compound; space group; method; remark; estimated energy difference ΔE (absorption onset minus band gap) [eV]
Mn5Fe2S8; P2, #3; ML-r2SCAN+rVV10 shifted to the HSE06 gap; -; 0.199
Ba2TlBiTe5; Cmc21, #36; ML-r2SCAN+rVV10 shifted to the HSE06 gap; -; 0.352
FePtF6; P21/c; ML-r2SCAN shifted to the HSE06 gap; -; 0.117
C12H12I2S8U; P-1; ML-r2SCAN+rVV10 shifted to the HSE06 gap; -; 0.086
CsTiS3; C2/m, #12; ML-r2SCAN+rVV10 shifted to the HSE06 gap; -; 0.124
RbCa2PuBr8; P2/m, #10; ML-r2SCAN+rVV10 shifted to the HSE06 gap; -; 1.326
Y4TiGe3O14; P21/m, #11; ML-r2SCAN shifted to the HSE06 gap; -; 0.127
Mg4Br4ClF3; Pm, #6; ML-r2SCAN+rVV10 shifted to the HSE06 gap; -; 0.164
Ba3AgAs2O9; C2/m; ML-r2SCAN shifted to the HSE06 gap; -; 0.117
C9H10NO12Tb; P-1; ML-r2SCAN+rVV10 shifted to the HSE06 gap; 4f levels left out; 0.073
Mn2NiFeO6; R3; ML-r2SCAN+U shifted to the HSE06 gap; -; 0.151
C6H12N6S10Zn; P-1, #2; ML-r2SCAN+rVV10 shifted to the HSE06 gap; -; 0.080